Surrogate-model predictions

Within ML-estimated HSE06, W on the Al sublattice with Si at a site normally held by Al as its nearest neighbour in α-Al2O3 (remark: shallow levels aren't counted) is found to have a -2/-3 thermodynamic level (from VBM) of 7.62 eV.